# Machine-learning estimates for known or invented materials (not first-principles results)

According to ML-r2SCAN, tetragonal AuHfNi₂ (space group P4/mmm) has a formation energy of -0.39 eV atom⁻¹.
According to ML-r2SCAN, hexagonal YCuCd (space group P6₃mc) has a bulk modulus of 74 GPa.
According to ML-r2SCAN+rVV10, TaC (100)/1L PdS₂ has an ideal work of separation (unrelaxed) of 1.19 J m⁻².
At the ML-r2SCAN and r2SCAN+rVV10 level, tetragonal Sr₄Ga₄GeSe₁₂ (space group P4̄2₁c) shows a static relative permittivity of 11.7.